Estimates from a network trained on simulations for possibly hypothetical materials

ML-r2SCAN meta-GGA predicts that CaBi2Se4 (Pm) has a phonon contribution to the Helmholtz free energy (T = 298 K) of -54 meV/atom.

ML-r2SCAN+rVV10 gives Sr4CaS5 (R-3m) a phonon contribution to the Helmholtz free energy (T = 298 K) of -18 meV/atom.

ML-r2SCAN meta-GGA predicts that Ni2Ir15Pt3Rh10S40 (Fm-3m) has a phonon contribution to the Helmholtz free energy (T = 298 K) of 9 meV/atom.

ML-r2SCAN+rVV10 gives Ba2Sr2BiAsO (I4mm) a phonon contribution to the Helmholtz free energy (T = 298 K) of -54 meV/atom.

ML-r2SCAN meta-GGA predicts that C15H13N3O2 (P-1) has a phonon contribution to the Helmholtz free energy (T = 298 K) of 191 meV/atom.

ML-r2SCAN meta-GGA predicts that TlRuF6 (R-3) has a phonon contribution to the Helmholtz free energy (T = 298 K) of -6 meV/atom.

ML-r2SCAN+rVV10 gives CsDyMgSe3 (P42/mbc) a phonon contribution to the Helmholtz free energy (T = 298 K) of -46 meV/atom.

ML-r2SCAN+U gives MgMn2Zn3F14 (P4/mmm) a phonon contribution to the Helmholtz free energy (T = 298 K) of 18 meV/atom.

ML-r2SCAN+rVV10 predicts that LiBSe2 (P-1) has a phonon contribution to the Helmholtz free energy (T = 298 K) of 5 meV/atom.

ML-r2SCAN+U predicts that MgCrTi(PO4)3 (R3c) has a phonon contribution to the Helmholtz free energy (T = 298 K) of 75 meV/atom.

ML-r2SCAN+rVV10 gives Te3SO8 (P-1) a phonon contribution to the Helmholtz free energy (T = 298 K) of 37 meV/atom.

ML-r2SCAN+U gives Rb2FeBr4 (Cmmm) a phonon contribution to the Helmholtz free energy (T = 298 K) of -73 meV/atom.

ML-r2SCAN meta-GGA predicts that W3Pt3C (Fd-3m) has a phonon contribution to the Helmholtz free energy (T = 298 K) of -18 meV/atom.

ML-r2SCAN+rVV10 gives ZnV2O6 (P-31m) a phonon contribution to the Helmholtz free energy (T = 298 K) of 49 meV/atom.

ML-r2SCAN+rVV10 gives La2Si6Pt5Au3 (Pmmm) a phonon contribution to the Helmholtz free energy (T = 298 K) of -29 meV/atom.

ML-r2SCAN meta-GGA predicts that NaSnClF2 (P21/m) has a phonon contribution to the Helmholtz free energy (T = 298 K) of -19 meV/atom.

ML-r2SCAN+rVV10 predicts that K8ZnHg7As8 (P4/nmm) has a phonon contribution to the Helmholtz free energy (T = 298 K) of -68 meV/atom.

ML-r2SCAN meta-GGA gives sodium dizirconium tris(phosphate) (NaZr2(PO4)3) (R-3c) a phonon contribution to the Helmholtz free energy (T = 298 K) of 62 meV/atom.

ML-r2SCAN meta-GGA gives CaGaH5 (Pnma) a phonon contribution to the Helmholtz free energy (T = 298 K) of 123 meV/atom.

ML-r2SCAN meta-GGA predicts that Na6Si2Pt4O15 (C2/m) has a phonon contribution to the Helmholtz free energy (T = 298 K) of 49 meV/atom.

ML-r2SCAN meta-GGA predicts that Ag3Sn (P63/mmc) has a phonon contribution to the Helmholtz free energy (T = 298 K) of -69 meV/atom.

ML-r2SCAN+rVV10 predicts that Rb6OF4 (R-3c) has a phonon contribution to the Helmholtz free energy (T = 298 K) of -45 meV/atom.

ML-r2SCAN+U predicts that WOI3 (P42/mnm) has a phonon contribution to the Helmholtz free energy (T = 298 K) of -39 meV/atom.

ML-r2SCAN meta-GGA predicts that MnAlAg3GeS6 (P21/m) has a phonon contribution to the Helmholtz free energy (T = 298 K) of -21 meV/atom.

ML-r2SCAN meta-GGA predicts that BaCaMo2O8 (P21) has a phonon contribution to the Helmholtz free energy (T = 298 K) of 28 meV/atom.

ML-r2SCAN meta-GGA predicts that Mn2AlCuAgSbSe8 (P-1) has a phonon contribution to the Helmholtz free energy (T = 298 K) of -40 meV/atom.

ML-r2SCAN+U predicts that Mn4Al2V4Mo2O25 (Pnc2) has a phonon contribution to the Helmholtz free energy (T = 298 K) of 56 meV/atom.

ML-r2SCAN+U predicts that marokite (CaMn2O4) has a phonon contribution to the Helmholtz free energy (T = 298 K) of 43 meV/atom.

ML-r2SCAN+rVV10 gives Au2BiF8 (C2/m) a phonon contribution to the Helmholtz free energy (T = 298 K) of -8 meV/atom.

ML-r2SCAN+rVV10 gives Cu3P2Se8 (P-3m1) a phonon contribution to the Helmholtz free energy (T = 298 K) of -33 meV/atom.

ML-r2SCAN+rVV10 gives BiSb3Se6 (R3m) a phonon contribution to the Helmholtz free energy (T = 298 K) of -59 meV/atom.

ML-r2SCAN meta-GGA predicts that Sc5Pd10Sn16 (F-43m) has a phonon contribution to the Helmholtz free energy (T = 298 K) of -45 meV/atom.